Output of a DFT surrogate for known or invented materials (not calculations).

We ran an ML model of the study of adsorption in HSE06 (starting from r2SCAN's structures) on a (001) slab of PbBe4Ni7 (P4/nmm) and found that its adsorption energy of F by HSE06 is 0.91 eV.
We ran ML-DFT-r2SCAN on largely disordered Be3Ni on amorphous SiO2 (remark: a learned potential made the glass) and found that its unrelaxed work of separation is 2.19 J/m².
We ran ML-r2SCAN+rVV10 on amorphous Ag76Ga22Zn2 oxide (remark: a learned potential made the glass) and found that its density is 7.00 g/cm³.
When InCdCsBr4 (P2_1/m) is calculated with ML-r2SCAN+rVV10, the electron effective mass is 0.79 m_e.
When a neutral V_{Si} center in Zn2Si (P-62m) (silicon chemical potential at its upper limit) is calculated with ML-DFT-r2SCAN, the formation energy is -0.25 eV.
We ran ML-DFT-r2SCAN on CaSrAl4O14B4 (R-3) and found that its shear modulus is 35.9 GPa.
We ran ML-r2SCAN+rVV10 with HSE06 band edges on a Br_{Se} center in BaSe3 (P-42_1m) (remark: further charges may be stable) and found that its transition level above valence band (+1/0) is 0.78 eV.
We ran ML-DFT-r2SCAN on a (100) slab of VTa4Ge3 (I4/mcm) and found that its surface energy is 2.25 J/m2.
When BeLi2SiO4 (P-1) is calculated with ML-DFT-r2SCAN, the electronic permittivity is 2.63.
When TaGdO4 (C2/c) is calculated with ML-DFT-r2SCAN (remark: without LO-TO splitting), the highest zone-center phonon is 807 cm-1.
We ran ML-DFT-r2SCAN on GaNi9Nb2 (P4/mmm) and found that its plasma frequency is 2.33 eV.
We ran ML-DFT-r2SCAN on spinel Sc2CdSe4 and found that its static dielectric constant is 15.9.